Estimates, from a fitted model

# ML-estimated electrical resistivity [μΩ cm]; ML-estimated Debye characteristic temperature [kelvin]
Zn1.96Mg0.04Bi intermetallic 142, 160